According to ML-r2SCAN+rVV10, Y$_{0.63}$Ge$_{0.37}$O$_x$ glass (remark: a learned potential made the glass) has a density of 5.00 g/cc. At the ML-r2SCAN level, Mg3Au4Sn (Im-3m) shows a formation energy per atom of -0.43 eV/atom.